A fitted model's guesses for possibly hypothetical materials

Calculations on the rhombohedral GaF₃(0001)/paraelectric BaAl₂O₄(0001) heterointerface with ML-r²SCAN+rVV10 with HSE06 band edges yield a valence band offset of GaF₃ with respect to BaAl₂O₄ of -3.71 eV.
Calculations on Ge₂₄Sb₁₉Te₃₅Se₂₂ glass with ML-r²SCAN+rVV10 (remark: a learned potential made the glass) yield a density of 5.35 g/cm3.
Calculations on V_Sn in SnAlGeS₄ (space group I4̄, #82) with ML-r²SCAN with HSE06 band edges (remark: further charges may be stable) yield a trap level Et − Ev (0/-) of 0.37 eV.
With ML-r²SCAN+rVV10, we obtain for KCoTiS₄ (space group P4₂/mnm, #136) a predicted energy gap of 0.48 eV.
Calculations on the interface of LaAl₀.₂₅Sc₀.₇₅O₃ with LaInO₃ grown on Sr₀.₅Pb₀.₅SnO₃(001) with an ML model of a dielectric-dependent hybrid + spin-orbit coupling (remark: this method failed a lab check) yield a valence band offset of LaAl₀.₂₅Sc₀.₇₅O₃ with respect to LaInO₃ of -0.17 eV.
With ML-r²SCAN with HSE06 band edges, we obtain for Sc₂Pt/Si(111) (remark: this method failed a lab check) an electron injection barrier of 0.24 eV.
Calculations on Sb3Pt on amorphous Al2O3 with ML-DFT (r2SCAN) (remark: a learned potential made the glass; this method failed a lab check) yield an effective workfunction Φ_eff of 4.73 eV.
With ML-DFT (r2SCAN), we obtain for La₆CS₅ (space group C2/m, #12) a plasma frequency ωp of 4.05 eV.